Estimates for ideal, clean interfaces

Formula, Functional, Remark, Result
hexagonal Pt₂Si₃(101̄0)/cubic HfW₂(100) junction, estimated r2SCAN+rVV10, -, work of separation (WoS) 4.59 J m-2
orthorhombic copper germanide (001)/rhombohedral nickel(II) sulfide (112̄0) junction, estimated r2SCAN+rVV10, -, work of separation (WoS) 1.61 J m-2
bct indium(101)/rhombohedral NaErS₂(101̄4) junction, estimated r2SCAN+rVV10, this method failed a lab check: work of separation, work of separation (WoS) 0.58 J m-2
B2 LiTl(110)/orthorhombic Nb₂B₃(111) junction, estimated r2SCAN+rVV10, -, work of separation (WoS) 2.01 J m-2
CuZn(110) deposited on anatase-structured titanium dioxide (101), estimated r2SCAN+rVV10, this method failed a lab check: a work of adhesion's change between two substrates, interfacial cleavage energy 0.76 J m-2
rhombohedral bismuth ferrite (112̄0)/cubic lithium sulfide (110) junction, estimated r2SCAN+rVV10, -, work of separation (WoS) 1.45 J m-2
hexagonal magnesium diboride (101̄1)/orthorhombic rhodium(III) sulfide (001) junction, estimated r2SCAN+rVV10, this method failed a lab check: work of separation, work of separation (WoS) 2.16 J m-2
Im-3m Na(111) on Cmcm CrB(010), estimated r2SCAN+rVV10, -, work of separation (WoS) 1.42 J m-2
C2/m NbAs2(20-1) on Fm-3m Co2MnGa(110), estimated r2SCAN+rVV10, -, work of separation (WoS) 2.71 J m-2
orthorhombic potassium aurate (010)/1:2 ordered perovskite barium magnesium niobate (101̄2) junction, estimated r2SCAN+rVV10, -, work of separation (WoS) 0.36 J m-2
hexagonal zirconium diboride (101̄1)/cubic LaPd₃(100) junction, estimated r2SCAN+rVV10, -, work of separation (WoS) 3.76 J m-2
cubic TbHg(100)/cubic barium fluoride (111) junction, estimated r2SCAN+rVV10, this method failed a lab check: work of separation, work of separation (WoS) 0.74 J m-2
cubic gallium phosphide (110)/cubic silver oxide (110) junction, estimated r2SCAN+rVV10, -, work of separation (WoS) 1.54 J m-2
cubic Nb₃Al₂C(110)/α-ZnAl₂S₄(110) junction, estimated r2SCAN+rVV10, this method failed a lab check: work of separation, work of separation (WoS) 2.17 J m-2
orthorhombic platinum monogermanide (001)/cubic AuZn(111) junction, estimated r2SCAN+rVV10, -, work of separation (WoS) 2.2 J m-2
tetragonal RuIn₃(101)/rhombohedral barium titanate (112̄0) junction, estimated r2SCAN+rVV10, -, work of separation (WoS) 0.91 J m-2
L12 ScRh₃(111)/trigonal hafnium diselenide (0001) junction, estimated r2SCAN+rVV10, this method failed a lab check: work of separation, work of separation (WoS) 1.46 J m-2
hexagonal Nb₃S₄(101̄0)/orthorhombic ScAlN₂(010) [wurtzite (10-10)] junction, estimated r2SCAN+rVV10, this method failed a lab check: work of separation, work of separation (WoS) 2.31 J m-2
cubic TiW(100) [bcc (100)]/rhombohedral NaRhO₂(101̄4) junction, estimated r2SCAN+rVV10, this method failed a lab check: work of separation, work of separation (WoS) 4.41 J m-2
face-centered cubic rhodium(111)/rhombohedral antimony(011̄5) junction, estimated r2SCAN+rVV10, -, work of separation (WoS) 2.5 J m-2
cubic ScPd₃(110)/face-centered cubic silver(110) junction, estimated r2SCAN+rVV10, -, work of separation (WoS) 3.29 J m-2
monoclinic magnesium tungstate (010)/wurtz-stannite AgCd₂GaS₄(100) junction, estimated r2SCAN+rVV10, -, work of separation (WoS) 0.56 J m-2
Pm-3n V3Si(100) on Fm-3m SnTe(110), estimated r2SCAN+rVV10, this method failed a lab check: work of separation, work of separation (WoS) 2.16 J m-2
platinum(001) deposited on sodium chloride (001), estimated r2SCAN+rVV10, this method failed a lab check: a work of adhesion's change between two substrates, interfacial cleavage energy 0.59 J m-2